Machine-learning estimates, not calculations

## TlBr(110) (Pm3̄m)/La₂O₃(110) (Ia3̄) interface
ML-estimated r2SCAN+rVV10 results
work of separation per unit area: 0.8 J m-2